ML-DFT (r2SCAN) gives a dilute Co solute in Ti (P6/mmm) a heat of solution from its element of 0.6 eV. ML-PBE0 gives Hf₂O₈PSc (No. 71) (remark: without LO-TO splitting) a highest zone-center phonon of 956 cm⁻¹. ML-r²SCAN+rVV10 gives Ba(OH)Br·2H₂O (No. 129) a formation energy of -1.6 eV per atom. ML-r²SCAN+rVV10 gives ZrCoBi (100) deposited on ThRh₃ (100) (remark: this method failed a lab check) a work of separation of 4.0 J/m². ML-HSE06 with spin–orbit coupling predicts that the InₓGa₁₋ₓP (x = 0.5)/GaAs₁₋ₓSbₓ (x = 0.25) heterojunction (substrate: Al₀.₆₈₇₅Ga₀.₃₁₂₅Sb(001)) (remark: this method failed a lab check) has an electron barrier from the first layer into the second of -0.2 eV. ML-r²SCAN with HSE06 band edges predicts that a ReO₃/AlGaAs₂ (001) stack (remark: this method failed a lab check) has an electron barrier of 1.4 eV. ML-PBEsol with spin–orbit coupling predicts that LaNb (No. 123) has a phonon-limited resistivity at 300 K of 49 μΩ cm. ML-DFT (r2SCAN) gives Cu₄PdZn₅ (No. 123) a plasma frequency of 8.4 eV. ML-r²SCAN+rVV10 with HSE06 band edges predicts that interstitial hydrogen (Hᵢ) in Hg₂MgSe₃ (No. 44) (remark: further charges may be stable) has a transition level above valence band (+1/0) of 1.0 eV. ML-DFT (r2SCAN) gives the (10-10) face of wurtzite ClLi an ionization energy of 7.8 eV. ML-DFT (r2SCAN) gives Au₃GaSi (No. 63) a plasma frequency of 5.2 eV. ML-hybrid DFT (HSE06) predicts that Se on I's site in CsInI4 (P21/c) (remark: further charges may be stable) has a transition level above valence band (0/-1) of 1.5 eV. ML-DFT (r2SCAN) predicts that AgFeO₄Si (No. 190) has a bulk modulus of 117 GPa. ML-DFT (r2SCAN) predicts that a crystalline Mo₃Ru/HfSiO₄ gate stack (remark: a learned potential made the glass; this method failed a lab check) has an effective work function of 4.4 eV. ML-DFT (r2SCAN) predicts that La4Nb5C4N5 (I4mm) has a formation energy of -1.1 eV per atom. ML-r²SCAN+U predicts that TlIn(CO3)2 (C2/c) has a hole mass of 5 m_e. ML-r²SCAN+rVV10 predicts that Fm-3m Rh(111) on Amm2 BaTiO3(100) (remark: this method failed a lab check) has a work of separation of 1.9 J/m². ML-DFT (PBEsol) gives the (01-12) face of Bi₇IrLiNa₇O₂₄ (No. 156) a surface energy of 0.6 J/m². an ML model of a dielectric-dependent hybrid with spin–orbit coupling predicts that the β-Al₀.₂₅In₀.₅Ga₁.₂₅O₃/β-Al₁.₂₅In₀.₅Ga₀.₂₅O₃ heterojunction (substrate: β-Al₁.₅Ga₀.₅O₃(001)) (remark: this method failed a lab check) has an electron barrier from the first layer into the second of 0.7 eV. ML-DFT (r2SCAN) gives the Pt_Y + Y_Pt antisite pair in PtSbY (No. 187) (charge: 0) an energy to exchange two nearby atoms of 5.7 eV. ML-r²SCAN+U predicts that F₄NiZn (No. 2) has an electron effective mass of 0.5 electron masses. ML-DFT (r2SCAN) gives AgLiTe₃Th (No. 63) an electronic permittivity of 9. ML-DFT (r2SCAN) gives the (0 1 0) face of Ga₂PtSiSr (No. 44) a surface energy of 1.0 J/m². ML-hybrid DFT (HSE06) gives NaF·2H₂O (No. 14) a predicted band gap of 7.3 eV.